Neural-network predictions (not simulated directly)

At the ML-r2SCAN level, the Y-V-Zn-Cd compound Y₃V₂Zn₈Cd (space group No. 187) shows a stiffness coefficient c44 of 46.4 GPa.

At the ML-r2SCAN level, HoAuZn (space group P-62m) shows a stiffness coefficient c44 of 48.5 GPa.